Output of a DFT surrogate for possibly hypothetical materials (not calculations).

When Hf13Fe5Ag9Sn (space group Pmm2) is calculated with ML-r²SCAN, the ratio of absorption cross-section to particle volume for a small sphere suspended in water at wavelengths of 400 to 700 nm is 15.0 μm²/μm³. When P213 RhSi(111)/Fdd2 Au2O3(110) is calculated with ML-r²SCAN+rVV10, the dipole-induced potential shift at the interface is -1.24 eV. We ran ML-r²SCAN+rVV10 shifted to the HSE06 gap on monoclinic C2H6TeI2 (space group C2/c) and found that its direct contribution to the absorption coefficient at 589 nm is 0.3 per μm. We ran ML-r²SCAN shifted to the HSE06 gap on tetragonal Ag1 F6 Sr1 Tl1 (space group P42nm) and found that its optical absorption edge at 10 μm⁻¹ (direct transitions only) is 3.85 eV. We ran ML-r²SCAN on tetragonal Ag3 Sn1 Y4 (space group I4/mmm) and found that its interband contribution to ε2 at 1.5 eV is 16.3. When hexagonal Bi2 Ni1 Sn1 (space group P63/mmc) is calculated with ML-r²SCAN, the interband contribution to ε2 at 2 eV is 24.7. We ran ML-r²SCAN on YNiP (space group P63/mmc) and found that its reflectance (λ = 650 nm) is 48.3 %. When tetragonal Ba2 In1 O6 Pa1 (space group I4/m) is calculated with ML-r²SCAN, the electron polaron binding energy Ep is 306 meV.